Machine-learning estimates, not calculations

{"formula": "wurtzite GaN", "case": "Ga vacancy beside S substituting for N", "xc": "surrogate HSE06", "charge-conserving binding energy for S_N(+1) + v_Ga(-3) → S_N–v_Ga(-2) [eV]": 2.9}
{"formula": "monoclinic HfO2", "case": "C substituting for Hf paired with Ta in place of one Hf atom", "xc": "surrogate HSE06", "neutral binding energy [eV]": 0.96}
{"formula": "sapphire (Al2O3)", "case": "nearest-neighbor pair of a Li_Al substitution and a Fe_Al substitution", "xc": "estimated HSE06", "energy gain upon Fe_Al(+2) + Li_Al(+1) → Fe_Al–Li_Al(+3) [eV]": -0.13}
{"formula": "diamond cubic Si", "sg": "Fd-3m", "case": "interstitial Si next to interstitial vanadium (V, which isn't a vacancy)", "xc": "estimated HSE06", "binding energy (positive if they attract) (Si_i(0) + vanadium_i(+1) → Si_i–vanadium_i(+1)) [eV]": 2.25}
{"formula": "α-quartz SiO2", "case": "Na interstitial directly beside one N atom in an interstitial position", "xc": "ML-HSE06", "pair binding energy for a Fermi level at the conduction band's bottom [eV]": 0.19}
{"formula": "bixbyite In2O3", "case": "single Na interstitial adjacent to Sr at a site normally held by In", "xc": "estimated HSE06", "charge-neutral pair binding energy [eV]": 2.51}
{"formula": "C", "sg": "Fd-3m", "case": "H on C's site next to interstitial H", "xc": "ML-HSE06", "binding energy for H_C(-1) + H_i(-1) → H_C–H_i(-2) [eV]": 3.53}
{"formula": "β-Ga2O3", "case": "As on Ga's site next to Ti on Ga's site", "xc": "surrogate HSE06", "fixed-charge binding energy (q = 0) [eV]": 0.05}
{"formula": "Hf0.5Zr0.5O2 in hafnia's polar orthorhombic form, with Hf and Zr in alternate (001) planes", "case": "interstitial Cu adjacent to Al at a site normally held by Hf", "xc": "ML-predicted HSE06", "binding energy evaluated at the host's own trapped hole's level [eV]": 0.72}
{"formula": "tetragonal SrTiO3", "sg": "I4/mcm", "case": "B on Ti's site next to N on O's site", "xc": "surrogate HSE06", "binding energy (positive if they attract) (Fermi level at the host's own trapped hole's level) [eV]": 1.87}
{"formula": "wurtzite ZnO", "case": "Mg at a Zn site beside substitutional Be on the Zn sublattice", "xc": "ML-predicted HSE06", "binding energy with pair and constituents neutral [eV]": -0.01}
{"formula": "zinc-blende GaAs", "case": "N on As's site next to interstitial Cu", "xc": "estimated HSE06", "binding energy (positive if they attract) (N_As(0) + Cu_i(+1) → N_As–Cu_i(+1)) [eV]": 0.19}
{"formula": "alpha-quartz GeO2", "sg": "P3121", "case": "interstitial K next to interstitial vanadium (V, which isn't a vacancy)", "xc": "estimated DFT-HSE06", "binding energy (positive means attraction) for K_i′ + vanadium_i^{•} -> (K_i–vanadium_i)^{×} [eV]": 1.77}
{"formula": "cubic Y2O3", "case": "nearest-neighbour pair of a single Ga atom replacing Y and C at an interstitial site", "xc": "surrogate HSE06", "binding energy of the neutral pair [eV]": 1.22}
{"formula": "3C-SiC", "case": "antimony replacing a carbon atom paired with an extra, interstitial hydrogen atom", "xc": "ML-HSE06", "charge-conserving binding energy for Sb_C(+1) + H_i(-1) → Sb_C–H_i(0) [eV]": 0.85}
{"formula": "Si2N2O", "sg": "Cmc21", "case": "Sc substituting for Si in the first coordination shell of N on the O sublattice", "xc": "ML-HSE06", "pair binding energy for a Fermi level at mid-gap [eV]": -1.25}
{"formula": "litharge-type SnO", "case": "single In atom replacing Sn and In occupying one Sn site on neighbouring sites", "xc": "ML-HSE06", "E_B (neutral) [eV]": 0.05}
{"formula": "rock-salt MgO", "case": "Sr-on-Mg substitution paired with an interstitial H atom at nearest-neighbour distance", "xc": "ML-predicted HSE06", "binding energy (positive if they attract) (between neutral defects) [eV]": 0.11}
{"formula": "zinc-blende ZnSe", "case": "Mg on Zn's site next to Si on Zn's site", "xc": "ML-estimated HSE06", "charge-neutral pair binding energy [eV]": 0.2}
{"formula": "InGaZnO4", "sg": "P2/m", "case": "As on Ga's site next to a vacancy of Zn, an ordered alloy", "xc": "estimated HSE06", "binding energy (Fermi level at the valence band's top) [eV]": -0.82}
{"formula": "zinc-blende GaSb", "case": "missing Sb atom beside Br in place of one Sb atom", "xc": "ML-estimated HSE06", "pair binding energy at total charge -1 [eV]": 0.66}
{"formula": "wurtzite BeO", "case": "Fe interstitial next to P occupying one Be site", "xc": "estimated HSE06", "binding energy (positive if they attract) (P_Be(+3) + Fe_i(+2) → P_Be–Fe_i(+5)) [eV]": -3.48}
{"formula": "bixbyite Sc2O3", "case": "Si substituting for Sc beside a Ge atom occupying a Sc site", "xc": "ML-HSE06", "binding energy (positive if they attract) (Ge_Sc(-1) + Si_Sc(+1) → Ge_Sc–Si_Sc(0)) [eV]": 0.69}
{"formula": "zinc-blende InP", "sg": "F-43m", "case": "Hf on In's site next to La on In's site", "xc": "ML-estimated HSE06", "fixed-charge binding energy (q = +1) [eV]": 0.04}